ZrFeSi₂Ge(0 0 1) slab (Pnnm)
functional: an ML model of the study of adsorption in HSE06+D4 (starting from r2SCAN's structures)
H adsorption energy (HSE06+D4): -0.50 eV

HfNi₆Ge₄(0001) slab (P-6m2)
functional: ML-r2SCAN meta-GGA
work function: 4.54 eV

NdSF(001) (P4/nmm)/RbO(001) (Immm) heterojunction
functional: ML-r2SCAN+rVV10 with HSE06 band edges
remark: 4f levels left out
valence band discontinuity ΔEv (positive if higher in NdSF): -1.68 eV

Sr₆In₈AgIr (P4/mmm)
functional: ML-r2SCAN meta-GGA
estimated VBM–CBM gap: 0.00 eV

Sc₃Pd₂Al₄ (C2/m)
functional: ML-r2SCAN meta-GGA
modulus of rigidity: 57 GPa

K₃V₂O₆ (I4/mmm)
functional: ML-r2SCAN meta-GGA
K0: 71 GPa

β-Al₀.₅In₀.₂₅Ga₁.₂₅O₃/β-Al₀.₅Ga₁.₅O₃ heterojunction grown on β-Al₀.₅Ga₁.₅O₃(010)
functional: an ML model of a dielectric-dependent hybrid+SOC
remark: this method failed a lab check
valence band discontinuity ΔEv (positive if higher in β-Al₀.₅In₀.₂₅Ga₁.₂₅O₃): 0.06 eV

C₁₄H₁₂S₆ (C2/c)
functional: ML-r2SCAN+rVV10
hole mass: 4.3 m0